Surrogate-model predictions

ML-hybrid DFT (HSE06) gives the chlorine–calcium complex (Cl$_{\mathrm{i}}$–Ca$_{\mathrm{Ge}}$) in α-quartz GeO$_{2}$ (#152) a binding energy (positive if they attract) (between neutral defects) of 3.33 eV.
surrogate hybrid DFT (HSE06) predicts that the zinc–lithium complex (Zn$_{\mathrm{In}}$–Li$_{\mathrm{In}}$) in bixbyite In$_{2}$O$_{3}$ (#206) has a binding energy (positive if they attract) (between neutral defects) of 1.39 eV.